A fitted model's guesses for possibly hypothetical materials:

With ML-r2SCAN, we obtain for Mg10SiGe3Cl3O16F (space group P21/c) a highest polar longitudinal frequency of 988 cm-1.